compound & functional & remark & ideal work of separation [J/m2] \\
\hline
P63/mmc MoS2(0001) on F-43m GaSb(110) & ML-r2SCAN+rVV10 & this method failed a lab check & 0.2 \\
I-42d CuGaSe2(101) covered by R-3m Bi2Se3(0001) & ML-r2SCAN+rVV10 & this method failed a lab check & 0.2 \\
Pnma GdScO3(100) covered by R-3m Sb(01-15) & ML-r2SCAN+rVV10 & this method failed a lab check & 0.5 \\
Fm-3m MgO(100) covered by Fm-3m Cu(100) & ML-r2SCAN+rVV10 & this method failed a lab check & 0.8 \\
P21/m MoTe2(001) covered by R-3c NdAlO3(10-14) & ML-r2SCAN+rVV10 & this method failed a lab check & 0.4 \\
Fm-3m PaN(110) covered by Pm-3n Mo3Si(100) & ML-r2SCAN+rVV10 & this method failed a lab check & 3.5 \\
Pnma Ir2Si(100) on P4/mmm FePt(101) & ML-r2SCAN+rVV10 & this method failed a lab check & 4.4 \\
Pnma Sb2S3(100) on P2/c YTaO4(001) & ML-r2SCAN+rVV10 & this method failed a lab check & 0.4 \\
R3m RbIO3(11-20) on Fd-3m Si(100), fit 2 & ML-r2SCAN+rVV10 & this method failed a lab check & 1.8 \\
R-3m MgCN2(01-12) covered by Fm-3m AcH2(111) & ML-r2SCAN+rVV10 & this method failed a lab check & 0.6 \\
Fm-3m Cs2GeF6(110) covered by Pnma Nb2C(100), coincidence cell 2 & ML-r2SCAN+rVV10 & this method failed a lab check & 0.9 \\
Pnma Sb2S3(100) covered by Pm-3m CsBr(110) & ML-r2SCAN+rVV10 & this method failed a lab check & 0.2 \\